SrZnO2 (Pnma), Al on Zn's site by ML-r2SCAN with HSE06 band edges (remark: further charges may be stable) → (+/0) thermodynamic transition level above the valence band edge 3.81 eV
CuAlO$_2$ (R-3m), Zn on the Cu site by ML-r2SCAN with HSE06 band edges (remark: further charges may be stable) → (+/0) thermodynamic transition level above the valence band edge 2.35 eV
BaZnSnS$_4$ (Fdd2), Tm on the Sn site by ML-r2SCAN+rVV10 with HSE06 band edges (remark: further charges may be stable; 4f levels left out) → (+/0) thermodynamic transition level above the valence band edge 0.80 eV
La2Si2O7 (C2/m), F on O's site by ML-HSE06 hybrid DFT (remark: further charges may be stable) → (+/0) thermodynamic transition level above the valence band edge 5.33 eV
Mg$_2$SnSiP$_4$ (I-4), P vacancy by ML-DD-RSH-CAM (remark: further charges may be stable) → (+/0) thermodynamic transition level above the valence band edge 1.34 eV
ordered Mg$_{0.125}$Cd$_{0.875}$O (P3m1), vanadium on the Cd site by ML-DD-RSH-CAM (remark: further charges may be stable) → (+/0) thermodynamic transition level above the valence band edge 2.38 eV
Rb$_2$Hg$_6$S$_7$ (P4$_2$nm), native Rb interstitial by ML-DD-RSH-CAM (remark: further charges may be stable) → (+/0) thermodynamic transition level above the valence band edge 1.80 eV
SrYF$_5$ (C2/c), Zr on the Y site by ML-HSE06 hybrid DFT (remark: further charges may be stable) → (+/0) thermodynamic transition level above the valence band edge 7.61 eV
Sc$_2$Si$_2$O$_7$ (Fd-3m), F on the O site by ML-r2SCAN with HSE06 band edges (remark: further charges may be stable) → (+/0) thermodynamic transition level above the valence band edge 4.98 eV
Bi2Te3 (R-3m), F on Te's site by ML-r2SCAN+rVV10 with HSE06 band edges (remark: further charges may be stable) → (+/0) thermodynamic transition level above the valence band edge 0.74 eV
GeS (P-3c1), F on the S site by ML-HSE06 hybrid DFT (remark: further charges may be stable) → (+/0) thermodynamic transition level above the valence band edge 0.50 eV
P2S7 (P21/c), H on S's site by ML-r2SCAN+rVV10 with HSE06 band edges (remark: further charges may be stable) → (+/0) thermodynamic transition level above the valence band edge 1.21 eV
TbPO4 (I41/amd), C on O's site by ML-HSE06 hybrid DFT (remark: further charges may be stable; 4f levels left out) → (+/0) thermodynamic transition level above the valence band edge 2.41 eV
Lu$_3$AlO$_6$ (R-3), Al-on-Lu antisite by ML-r2SCAN with HSE06 band edges (remark: further charges may be stable) → (+/0) thermodynamic transition level above the valence band edge 0.89 eV
RbEuSb (P4/nmm), Sb vacancy by ML-DD-RSH-CAM (remark: further charges may be stable) → (+/0) thermodynamic transition level above the valence band edge 1.68 eV
LaZnPO (P4/nmm), Ce on La's site by ML-HSE06 hybrid DFT (remark: further charges may be stable) → (+/0) thermodynamic transition level above the valence band edge 0.66 eV
MgMoO4 (P2/c), interstitial Ir by ML-r2SCAN with HSE06 band edges (remark: further charges may be stable) → (+/0) thermodynamic transition level above the valence band edge 2.98 eV
CuSON (P63mc), C on N's site by ML-HSE06 hybrid DFT (remark: further charges may be stable) → (+/0) thermodynamic transition level above the valence band edge 0.01 eV
LaTb$_3$TaNb$_3$O$_{16}$ (Cc), Cr on the Ta site by ML-HSE06 hybrid DFT (remark: further charges may be stable; 4f levels left out) → (+/0) thermodynamic transition level above the valence band edge 1.17 eV
Cs$_2$TiO$_3$ (Cmcm), O vacancy by ML-r2SCAN with HSE06 band edges (remark: further charges may be stable) → (+/0) thermodynamic transition level above the valence band edge 3.78 eV
SrY$_2$O$_4$ (Cmcm), Hf on the Y site by ML-HSE06 hybrid DFT (remark: further charges may be stable) → (+/0) thermodynamic transition level above the valence band edge 4.58 eV
SnS2 (P21/c), Sn on S's site by ML-r2SCAN with HSE06 band edges (remark: further charges may be stable) → (+/0) thermodynamic transition level above the valence band edge 1.42 eV
Ti7SiO16 (Immm), interstitial Si by ML-r2SCAN with HSE06 band edges (remark: further charges may be stable) → (+/0) thermodynamic transition level above the valence band edge 3.21 eV
YOF (P4/nmm), Y vacancy by ML-HSE06 hybrid DFT (remark: further charges may be stable) → (+/0) thermodynamic transition level above the valence band edge 1.37 eV
Si$_{11}$As$_7$ (P2/m), native As interstitial by ML-r2SCAN with HSE06 band edges (remark: further charges may be stable) → (+/0) thermodynamic transition level above the valence band edge 0.55 eV
PbS (Fm-3m), F on the S site by ML-r2SCAN+rVV10 with HSE06 band edges (remark: further charges may be stable) → (+/0) thermodynamic transition level above the valence band edge 0.75 eV
AgMg$_2$GaTe$_4$ (I-42m), Fe on the Ga site by ML-HSE06 hybrid DFT (remark: further charges may be stable) → (+/0) thermodynamic transition level above the valence band edge 0.01 eV
celsian (BaAl$_2$Si$_2$O$_8$), Y on the Ba site by ML-DD-RSH-CAM (remark: further charges may be stable) → (+/0) thermodynamic transition level above the valence band edge 7.54 eV
GeS2 (P21/c), Cl on S's site by ML-HSE06 hybrid DFT (remark: further charges may be stable) → (+/0) thermodynamic transition level above the valence band edge 2.10 eV
Y$_4$Ga$_2$O$_9$ (P2$_1$/c), Fe on the Y site by ML-HSE06 hybrid DFT (remark: further charges may be stable) → (+/0) thermodynamic transition level above the valence band edge 0.91 eV
Cu$_3$Ga$_3$Te$_4$Se$_2$ (C2), Mg on the Cu site by ML-HSE06 hybrid DFT (remark: further charges may be stable) → (+/0) thermodynamic transition level above the valence band edge 1.29 eV
BaC$_2$O$_4$·H$_2$O (C2/m), In on the C site by ML-HSE06 hybrid DFT (remark: further charges may be stable) → (+/0) thermodynamic transition level above the valence band edge 1.92 eV